Surrogate-model predictions

Calculations on a film of MoC (101̄0) on RuAl (111) with ML-predicted r2SCAN+rVV10 yield an interface separation energy of 4.83 J/m2.

Calculations on Pm-3m TbHg(110) on I4/mcm CoSn2(100) with ML-predicted r2SCAN+rVV10 yield an interface separation energy of 1.92 J/m2.

Calculations on the interface between Ce (111) and anti-anatase-structured Mo₂N (001) with ML-predicted r2SCAN+rVV10 (remark: this method has passed no lab check, and failed one on pairs that react) yield a work of interfacial separation per unit area of 3.22 J/m2.

With ML-predicted r2SCAN+rVV10, we obtain for a film of Cu (111) on KBrO₃ (112̄0) (remark: this method failed a lab check: work of separation) an interface separation energy of 0.7 J/m2.

Calculations on a film of Bi₂Ru₂O₇ (110) on Bi₄Ge₃O₁₂ (110) with ML-predicted r2SCAN+rVV10 (remark: this method failed a lab check: work of separation) yield an interface separation energy of 1.41 J/m2.

Calculations on a film of TiB (210) on hexagonal Co (101̄0) with ML-predicted r2SCAN+rVV10 yield an interface separation energy of 4.75 J/m2.

With ML-predicted r2SCAN+rVV10, we obtain for a film of ScSi (010) on BeO (101̄0) (remark: this method failed a lab check: work of separation) an interface separation energy of 0.84 J/m2.

Calculations on a film of β-W (111) on Ba₂NF (0001) with ML-predicted r2SCAN+rVV10 (remark: this method failed a lab check: work of separation) yield an interface separation energy of 1.59 J/m2.

Calculations on a film of monoclinic MoO₂ (100) on HoRh (110) with ML-predicted r2SCAN+rVV10 yield an interface separation energy of 2.45 J/m2.

With ML-predicted r2SCAN+rVV10, we obtain for a film of Ru (0001) on Ta₂Te₃ (201̄) an interface separation energy of 1.45 J/m2.

Calculations on the interface between Ta (110) and bismite-structured Bi₂O₃ (010) with ML-predicted r2SCAN+rVV10 (remark: this method failed a lab check: a work of adhesion's change between two substrates) yield a work of interfacial separation per unit area of 2.17 J/m2.

Calculations on a film of TiAl₃ (001) on AlInP₂ (001) [zincblende (100)] with ML-predicted r2SCAN+rVV10 (remark: this method failed a lab check: work of separation) yield an interface separation energy of 2.22 J/m2.

Calculations on a film of NbAs (101) on YSF (0001) with ML-predicted r2SCAN+rVV10 (remark: this method failed a lab check: work of separation) yield an interface separation energy of 1 J/m2.

Calculations on a film of WSi₂ (001) on Cu (111) with ML-predicted r2SCAN+rVV10 yield an interface separation energy of 3.36 J/m2.

With ML-predicted r2SCAN+rVV10, we obtain for a film of CoPt (001) on Co₂MnSi (110) an interface separation energy of 4.48 J/m2.

With ML-predicted r2SCAN+rVV10, we obtain for Fm-3m Pd(110) on C2/m In2Si2O7(010) (remark: this method failed a lab check: work of separation) an interface separation energy of 1.74 J/m2.

With ML-predicted r2SCAN+rVV10, we obtain for a film of Sr₄P₂O (110) on Bi₂O₂Se (112) an interface separation energy of 1.09 J/m2.

With ML-predicted r2SCAN+rVV10, we obtain for a film of Ru₇B₃ (112̄0) on rhombohedral LaAlO₃ (112̄0) (remark: this method failed a lab check: work of separation) an interface separation energy of 1.73 J/m2.

With ML-predicted r2SCAN+rVV10, we obtain for a film of TaO₂ (110) on NaN₃ (011̄2) (remark: this method failed a lab check: work of separation) an interface separation energy of 0.85 J/m2.

Calculations on I4/m Nb4N5(001) on Fm-3m YSb(100) with ML-predicted r2SCAN+rVV10 yield an interface separation energy of 1.25 J/m2.

With ML-predicted r2SCAN+rVV10, we obtain for a film of YCu₅ (101̄0) on HfGeO₄ (001) (remark: this method failed a lab check: work of separation) an interface separation energy of 2.56 J/m2.

Calculations on the interface between Cu₃Au (111) and anti-CdI2-structured Ta₂C (0001) with ML-predicted r2SCAN+rVV10 (remark: this method has passed no lab check, and failed one on pairs that react) yield a work of interfacial separation per unit area of 4.32 J/m2.

With ML-predicted r2SCAN+rVV10, we obtain for a film of ThN (100) on SrNbO₃ (101) an interface separation energy of 2.31 J/m2.

Calculations on a film of HoTe (100) on SnO₂ (100) with ML-predicted r2SCAN+rVV10 (remark: this method failed a lab check: work of separation) yield an interface separation energy of 1.85 J/m2.